Estimated by a model fitted to DFT

tetragonal SrTiO3, Cl on O's site next to Fe on Sr's site; estimated HSE06 (remark: shallow levels aren't counted); +1/0 level relative to the VBM 2.91 eV
bulk 2H-WS2, Mn occupying one W site and the S vacancy on neighbouring sites; ML-predicted HSE06 (remark: shallow levels aren't counted); +1/0 level relative to the VBM 0.12 eV
theta-Al2O3, nearest-neighbour pair of a vacancy left by a missing O atom and W occupying one Al site; ML-predicted HSE06 (remark: shallow levels aren't counted); E(+5/+4) − E_VBM 0.82 eV
Hf0.5Zr0.5O2 in hafnia's polar orthorhombic form, with Hf and Zr in alternate (001) planes, Al on Zr's site next to a vacancy of O; ML-HSE06 (remark: shallow levels aren't counted); transition level above valence band (+2/+1) 0.67 eV
rock-salt MgO, P at an O site paired with substitutional Y on the Mg sublattice; estimated HSE06 (remark: shallow levels aren't counted); (+6/+4) level measured from the valence band maximum 0.16 eV
diamond-cubic Ge, O on Ge's site next to Si on Ge's site; estimated HSE06 (remark: shallow levels aren't counted); +2/+1 charge-state transition energy above the VBM 0.05 eV
bixbyite In2O3 in Ia-3, extra, interstitial Cr atom beside substitutional Zn on the In sublattice; ML-predicted HSE06 (remark: shallow levels aren't counted); +2/+1 ionization level above the VBM 1.84 eV
zinc-blende GaAs, Ag on the Ga sublattice and F at a site normally held by As side by side; ML-estimated HSE06 (remark: shallow levels aren't counted); transition level above valence band (+1/0) 0.01 eV
zinc-blende GaP, Fe-on-Ga substitution as a nearest neighbour of Mg on the Ga sublattice; ML-predicted HSE06 (remark: shallow levels aren't counted); ε(0/-1) − E_V 0.19 eV
zinc-blende CdTe in F-43m, Ag_Cd-Ni_Cd complex; ML-predicted HSE06 (remark: shallow levels aren't counted); 0/-1 thermodynamic level (from VBM) 0.19 eV
sphalerite ZnSe, Be_Zn substitutional defect directly beside As at a site normally held by Zn; ML-HSE06 (remark: shallow levels aren't counted); thermodynamic charge transition level (0/-1) from the valence band 1.71 eV
wurtzite ZnO, complex of Cu substituting for Zn and Mo on the Zn site; ML-predicted HSE06 (remark: shallow levels aren't counted); location of ε(+1/0) above the valence band edge 2.35 eV